Properties predicted by machine learning for known or invented materials (not first-principles results)

We ran ML-r2SCAN with HSE06 band edges on Mg on S's site in MgS (P63mc) (in the growth that favours it most) (remark: further charges may be stable) and found that its formation energy with Fermi level in mid gap is 2.24 eV.

When tetragonal MoNi2O5 (I4cm) is calculated with ML-DFT-r2SCAN, the electronic permittivity by r2SCAN is 4.85.